Estimates from a network trained on simulations for real and hypothetical materials (not simulated directly).

With ML-r2SCAN+rVV10, we obtain for amorphous Ta0.48Nb0.4La0.12O2.38 (remark: a learned potential made the glass) a density of 6.08 g/cm3.

With ML-r2SCAN meta-GGA, we obtain for the (001) surface plane of LaBiO2Se (P4/mmm, #123) (from the bulk band edges) a VBM depth below vacuum of 5.68 eV.

Calculations on Hf2ZnAs9Pd15 (R-3m, #166) with ML-r2SCAN meta-GGA yield an intrinsic resistivity at 300 K of 101 μΩ·cm.

Calculations on the bismuth–indium anti-site defect pair in yttrium bismuth indium oxide (Y17Bi6InO36) (I-42d, #122) (charge: 0) with ML-r2SCAN meta-GGA yield an antisite pair formation energy (nearby sites) of 0.70 eV.